Estimates from a network trained on simulations for real and hypothetical materials (not calculations).

## C2H18CaN2O12S2 (P-1)
ML-r²SCAN+rVV10 shifted to the HSE06 gap results
long-wavelength Δn: 0.0236

## Yb2Mg2Zn2H16PdPb (P-3m1)
ML-r²SCAN shifted to the HSE06 gap results
long-wavelength Δn: 0.069